Estimated by a model fitted to DFT

- MgO (Fm-3m), N_O-Te_O complex: ML-HSE06 (remark: shallow levels aren't counted) transition level above valence band (+4/+3) 0.18 eV
- A-La₂O₃, B_La-Ge_La complex: ML-HSE06 binding energy (positive if they attract) (between neutral defects) 0.61 eV
- CuAu-I ordered In₀.₅Ga₀.₅As, Ba_Ga-P_Ga complex, ordered alloy phase: ML-predicted HSE06 binding energy (positive if they attract) (Fermi level at the conduction band's bottom) 0.68 eV
- wurtzite GaN (P63mc), interstitial Be next to interstitial Fe: ML-predicted HSE06 (remark: shallow levels aren't counted) transition level above valence band (+4/+3) 0.22 eV
- monoclinic HfO₂ (P2₁/c), interstitial nitrogen diffusion, singly negative: estimated r2SCAN migration barrier 1.91 eV
- GaP (F-43m), Zr migration by the interstitial mechanism, zinc-blende, charge +1: ML-predicted HSE06 migration barrier 2.08 eV
- zinc-blende ZnSe (F-43m), In_Zn-Mnᵢ complex: ML-HSE06 binding energy (positive if they attract) (In_Zn(+1) + Mn_i(+2) → In_Zn–Mn_i(+3)) -0.76 eV
- fluorite-type NiSi₂ (Fm-3m), V_Ni-mediated Br_Ni diffusion: ML-predicted r2SCAN migration barrier 2.99 eV
- low quartz (SiO₂), Sc_Si-Cᵢ complex: surrogate HSE06 binding energy (positive if they attract) (Sc_Si(-1) + C_i(0) → Sc_Si–C_i(-1)) 0.76 eV
- InGaZnO₄ (P2/m), Si_Zn-Sn_Ga complex, ordered alloy phase: estimated HSE06 (remark: shallow levels aren't counted) transition level above valence band (+3/+1) 2.94 eV
- zinc-blende InP (F-43m), Ga_P-K_In complex: estimated HSE06 binding energy (positive if they attract) (Fermi level at the valence band's top) 2.33 eV
- wurtzite AlN, B_Al-Br_N complex: ML-HSE06 binding energy (positive if they attract) (B_Al(0) + Br_N(0) + e⁻ → B_Al–Br_N(-1)) 1.59 eV
- HfZrO4 (Pc), Sr on Hf's site next to Sr on Zr's site, an ordered alloy: ML-estimated HSE06 (remark: shallow levels aren't counted) transition level below conduction band (+2/+1) 5.17 eV
- tetragonal ZrO₂ (P4₂/nmc), interstitial tin diffusion, net charge 0: ML-r2SCAN migration barrier 1.27 eV
- B4 ZnO, Hf_Zn-Niᵢ complex: ML-predicted HSE06 binding energy (positive if they attract) (between neutral defects) 0.08 eV
- bixbyite Y₂O₃, Li_Y-Sn_Y complex: estimated HSE06 binding energy (positive if they attract) (between neutral defects) 4.01 eV
- GeO2 (P42/mnm), N migration by the interstitial mechanism, rutile, charge +3: estimated r2SCAN migration barrier 1.27 eV
- tungstenite (WS₂) (P6₃/mmc), Mg_W-Si_W complex: ML-estimated HSE06 (remark: shallow levels aren't counted) transition level above valence band (-1/-2) 0.57 eV
- 2H-MoS₂, N_S-V_Mo complex: ML-estimated HSE06 binding energy (positive if they attract) (N_S(-1) + v_Mo(-2) → N_S–v_Mo(-3)) -0.59 eV
- wurtzite BeO, C_Be-In_Be complex: estimated HSE06 (remark: shallow levels aren't counted) transition level above valence band (-3/-5) 9.11 eV
- 4H-SiC, Ti_Si-Cᵢ complex: ML-predicted HSE06 binding energy (positive if they attract) (between neutral defects) 1.17 eV
- cubic GaSb, Mg_Ga-Nb_Ga complex: ML-predicted HSE06 binding energy (positive if they attract) (between neutral defects) 0.01 eV
- β-Ga₂O₃ (C2/m), interstitial arsenic diffusion, singly positive: ML-predicted r2SCAN migration barrier 0.48 eV
- α-CaF₂, C_F-Fᵢ complex: estimated HSE06 (remark: shallow levels aren't counted) transition level above valence band (-2/-3) 7.52 eV